None of the values below was calculated or measured; each is a machine-learned estimate of what the named method would yield. Some random noise has been added.

Note that the estimated HSE06 binding energy (positive if they attract) (between neutral defects) for a pair made of a tungsten interstitial defect and a fluorine dopant on an arsenic site in cubic boron arsenide (#216) is 2.78 eV.
For an interstitial hydrogen atom neighboring a vanadium-on-aluminum substitution in B3 AlAs, the complex binding energy (neutral pair from neutral constituents, positive = bound) expected from estimated HSE06 is 1.7 eV.
For a vacancy of As next to interstitial Ta in CuAu-I ordered InGaAs2 (P-4m2, an ordered alloy), the estimated HSE06 binding energy (positive if they attract) (between neutral defects) is 2.0 eV.
Within estimated HSE06, the binding energy E_b (isolated defects minus complex) for neutral defects for a gold–gold defect pair (AuGe–AuGe) in α-quartz germanium dioxide (P3₁21, trigonal) comes to 1.31 eV.
Estimated HSE06 Eb (energy released on pairing) for neutral defects for the (Liᵢ + Zr_Y) complex in C-type yttria: 0.57 eV.
Based on estimated HSE06, the pair binding energy (positive means attraction) for neutral defects for Br on O's site next to C on O's site in rutile TiO2 (P42/mnm) is estimated at about 1.6 eV.
Next is an interstitial manganese atom paired with zinc incorporated on the indium sublattice in ZB InP, where estimated HSE06 puts the E_bind (energy released on pairing) for neutral pair from neutral constituents at 1.4 eV.
Note on Al on B's site next to S on As's site in cubic BAs (F-43m): complex binding energy (energy cost of separating the pair) for neutral defects with estimated HSE06 is about 1.3 eV.
